Estimates, from a fitted model

Columns: ML-estimated band gap [electron volts]; ML-estimated volume per atom [Å³]; ML-estimated Debye temperature Θ_D [K]; ML-estimated rigidity modulus [GPa]
NaInS1.3Se0.7 2.68 22.1 267 26
As2Ba2Ge 0.70 31.2 223 23
Ag0.96Cu0.04In5Se8 1.11 27.9 182 16
NaZn4P3 1.44 18.86 311 28
O2NSe2Cl3 3.30 21.9 165 6.5
BiBr2CuS 1.13 24.7 173 15
Rb2TeBr4.39Cl1.61 [Fm-3m] 2.09 33.8 135 7.3
RbRuVO5 0.83 15.43 312 26
Ni0.6Co0.4O [No. 225] 3.32 9.41 538 79
CuMg2O6Te 2.76 10.64 528 71
CdScNaS3 2.63 21.0 295 26
Ag3NbSe4 [No. 215] 2.06 27.6 158 11
Yb0.84Ho0.16VO4 [No. 141] 3.72 12.98 422 56
MoNaNbO6 3.29 12.93 386 36
Tl0.1TePb0.9 0.30 33.3 163 22
GdNaO8Si3 6.56 13.05 472 40
FeGe2OS6Sr2 2.36 23.0 277 21
K0.9325Cu0.0595Lu1.096Gd0.03S2 3.40 24.5 270 31
Cu3Nb2AsSe11 1.09 23.7 207 17
AgAuI4 0.92 34.0 118 8
B3LiP2S10 3.36 20.9 268 12
RbBr0.5Cl0.5 7.47 38.1 150 7.1
Si2S3 3.23 23.2 258 13
KCl0.91Br0.09 7.99 31.6 222 9
PdSeS0.9O0.1 0.81 20.3 210 20
Ag5AsO4Te 1.54 16.58 188 17
In2Se2Te7Y4 1.05 30.9 191 19
VH0.02Ag0.98I2O8 2.20 14.31 255 21
Cs0.44K1.56TeBr6 2.10 34.8 131 6.8
BaCdFe2La2S8 1.20 23.3 259 25
Cl12In4Ti3 2.02 26.5 166 9
Cs2F6NaNd 9.39 19.21 244 19